Estimated by a model fitted to DFT

1. CsCl-type TiRe(111) deposited on hexagonal AlB2(10-11): estimated r2SCAN+rVV10 ideal work of separation 4.39 J/m2
2. hexagonal Tm(10-10) deposited on tetragonal CuMnAs(001): estimated r2SCAN+rVV10 ideal work of separation 3.31 J/m2
3. cubic Rb2Se(111) deposited on rhombohedral ZnPdF6(0001): estimated r2SCAN+rVV10 ideal work of separation 1.07 J/m2
4. AlB2-type ThNi2(0001) deposited on orthorhombic Sc2Te3(001): estimated r2SCAN+rVV10 (remark: this method failed a lab check: work of separation) ideal work of separation 1.79 J/m2